Surrogate-model predictions

* InGaZnO4 in P2/m, one H atom in an interstitial position directly beside Be substituting for Ga, an ordered alloy: estimated HSE06 binding energy associated with Be_Ga(-1) + H_i(+1) → Be_Ga–H_i(0) 0.96 eV
* SiGe, ordered as zinc blende (the real alloy is random), boron at a germanium site paired with substitutional oxygen on the germanium sublattice: ML-HSE06 (remark: shallow levels aren't counted) energy of the 0/-1 transition above the valence band top 0.68 eV
* ZrSiO4 in I41/amd, platinum migration by the interstitial mechanism, zircon-type, charge +4: ML-r2SCAN long-range migration barrier 1.33 eV
* zinc-blende ZnSe in F-43m, single Hf atom replacing Zn directly beside one Ca atom in place of a host Zn atom: ML-predicted HSE06 association energy for Ca_Zn(0) + Hf_Zn(+2) → Ca_Zn–Hf_Zn(+2) 0.12 eV